Surrogate-model predictions

Calculations on Co2FeAl(110) (Fm-3m) on a PtSn(10-10) (P63/mmc) substrate with surrogate r2SCAN+rVV10 yield an interfacial work of separation of 2.71 J m⁻².
With surrogate r2SCAN+rVV10, we obtain for P63/mmc AuSn(10-11) on Im-3m Cr(110) an interfacial work of separation of 2.89 J m⁻².
With surrogate r2SCAN+rVV10, we obtain for YSi2(10-10) (P6/mmm) on a ZrRu(110) (Pm-3m) substrate an interfacial work of separation of 3.14 J m⁻².
Calculations on Pnma Ir2Si(010) on Ibam Ti6Ge5(010) with surrogate r2SCAN+rVV10 yield an interfacial work of separation of 3.87 J m⁻².
With surrogate r2SCAN+rVV10, we obtain for PdAs2(100) (Pa-3) on a FePt(001) (P4/mmm) substrate an interfacial work of separation of 3.28 J m⁻².
With surrogate r2SCAN+rVV10, we obtain for TiTe2(0001) (P-3m1) on an AgCuS(001) (Cmcm) substrate (remark: this method failed a lab check: work of separation) an interfacial work of separation of 0.59 J m⁻².
Calculations on Os(0001) on top of scheelite-type SrMoO4(001) with surrogate r2SCAN+rVV10 (remark: this method failed a lab check: a work of adhesion's change between two substrates) yield an interfacial work of separation of 0.95 J m⁻².
Calculations on I4/mmm Mn2Au(001) on Pm-3m LaPd3(100) with surrogate r2SCAN+rVV10 yield an interfacial work of separation of 3.41 J m⁻².
Calculations on CaO2H2(0001) (P-3m1) on an Y3TaO7(110) (C2221) substrate with surrogate r2SCAN+rVV10 yield an interfacial work of separation of 0.91 J m⁻².
Calculations on ZrNi3(0001) (P63/mmc) on a LaGaO3(110) (Pnma) substrate with surrogate r2SCAN+rVV10 (remark: this method failed a lab check: work of separation) yield an interfacial work of separation of 2.31 J m⁻².
Calculations on ZrGe(110) (Pnma) on a CoGe2(201) (Cmce) substrate with surrogate r2SCAN+rVV10 yield an interfacial work of separation of 2.33 J m⁻².
Calculations on PdCu3(100) (Pm-3m) on a PtGe2(010) (Pnnm) substrate with surrogate r2SCAN+rVV10 yield an interfacial work of separation of 2.83 J m⁻².
Calculations on Sc(0001) on top of Sr-terminated orthorhombic perovskite-type SrZrO3(101) with surrogate r2SCAN+rVV10 (remark: this method failed a lab check: a work of adhesion's change between two substrates) yield an interfacial work of separation of 1.45 J m⁻².
Calculations on Zr3Te(110) (I-4) on a CaZrO3(100) (Pnma) substrate with surrogate r2SCAN+rVV10 (remark: this method failed a lab check: work of separation) yield an interfacial work of separation of 2.14 J m⁻².
Calculations on Pm-3m NdCd(100) on P-3m1 Ni2In3(10-10) with surrogate r2SCAN+rVV10 yield an interfacial work of separation of 2.84 J m⁻².
Calculations on R-3m RbTbSe2(10-11) on P-3m1 MgBr2(0001) with surrogate r2SCAN+rVV10 yield an interfacial work of separation of 0.17 J m⁻².
Calculations on P6/mmm TaB2(10-11) on I41/amd YSi2(001) with surrogate r2SCAN+rVV10 yield an interfacial work of separation of 2.47 J m⁻².
Calculations on Cd(10-10) (P63/mmc) on a La2Si2O7(001) (P21/c) substrate with surrogate r2SCAN+rVV10 (remark: this method failed a lab check: work of separation) yield an interfacial work of separation of 0.63 J m⁻².
Calculations on MnPd(101) (P4/mmm) on a PtSi(011) (Pnma) substrate with surrogate r2SCAN+rVV10 yield an interfacial work of separation of 2.78 J m⁻².
With surrogate r2SCAN+rVV10, we obtain for Fm-3m PtIn2(111) on Im-3m W(100) an interfacial work of separation of 3.04 J m⁻².
With surrogate r2SCAN+rVV10, we obtain for Ti2O(0001) (P-3m1) on a Zr5Si3(0001) (P63/mcm) substrate an interfacial work of separation of 4.06 J m⁻².
With surrogate r2SCAN+rVV10, we obtain for I4/mcm Hf2Si(001) on Ccce AuSn4(010) an interfacial work of separation of 3.19 J m⁻².
With surrogate r2SCAN+rVV10, we obtain for W(100) (Im-3m) on a Ni2B(211) (I4/mcm) substrate an interfacial work of separation of 5.7 J m⁻².
Calculations on Ag2O3(110) (Fdd2) on a WSe2(0001) (P63/mmc) substrate with surrogate r2SCAN+rVV10 yield an interfacial work of separation of 0.82 J m⁻².
With surrogate r2SCAN+rVV10, we obtain for Fm-3m NaCl(110) on F-43m BeTe(110) an interfacial work of separation of 0.71 J m⁻².
Calculations on Pmmn TaNi3(010) on Fd-3m YPt2(111) with surrogate r2SCAN+rVV10 yield an interfacial work of separation of 4.17 J m⁻².
With surrogate r2SCAN+rVV10, we obtain for CsPbCl3(110) (Pm-3m) on a Cu2ZnGeSe4(001) (I-42m) substrate an interfacial work of separation of 0.3 J m⁻².
With surrogate r2SCAN+rVV10, we obtain for Cd(0001) (P63/mmc) on an IrSi(101) (Pnma) substrate an interfacial work of separation of 1.64 J m⁻².
With surrogate r2SCAN+rVV10, we obtain for IrGe(101) (Pnma) on a LaCu2(10-11) (P6/mmm) substrate an interfacial work of separation of 2.84 J m⁻².
Calculations on YGa2(11-20) (P6/mmm) on a RuAl2(001) (Fddd) substrate with surrogate r2SCAN+rVV10 (remark: this method failed a lab check: work of separation) yield an interfacial work of separation of 2.67 J m⁻².
With surrogate r2SCAN+rVV10, we obtain for HfO2(101) (P42/nmc) on a La2O2Te(101) (I4/mmm) substrate an interfacial work of separation of 0.76 J m⁻².
With surrogate r2SCAN+rVV10, we obtain for Pt(111) (Fm-3m) on a Zr2Si(001) (I4/mcm) substrate an interfacial work of separation of 5.6 J m⁻².